Mn0.98Mg0.01Ca0.009Cu0.001CO3 is characterized by a room-temperature ML-estimated elastic constant C44 of 45.9 GPa.
Key facts about Ca2.99Cu0.01Fe1.95Al0.05Si3O12
• ML-estimated shear modulus μ: 91 GPa
Si0.1Ge0.9O2 has an ML-estimated thermal conductivity of approximately 2.38 W/m·K.
The ML-estimated index n of LiWS2 is 3.64 at ambient temperature.
The room-temperature ML-estimated E_g in CeTe0.07NO0.93 is 0.98 electron volts.
Pb0.78Sn0.22Te datasheet
ML-estimated E_g (typ.): 0.27 eV
At room temperature, AgIr2Ge3.91S0.09 (P-3m1) has an ML-estimated cell parameter a of 6.51 ångströms.
Gd0.9Sm0.1FeO3's ML-estimated fundamental gap is 2.1 eV.
The ML-estimated lattice parameter a of Ti0.58Mg0.42N [Fm-3m] is 6.217 ångströms.
ML-estimated lattice constant a of VCa2Si2O8 (P4bm) is 0.909 nm at RT.
The ML-estimated fundamental band gap of B0.9In0.1S has a value of 3.23 eV.
P3Ru1.3Fe0.7 possesses an ML-estimated mean atomic volume of 13.7 Å³.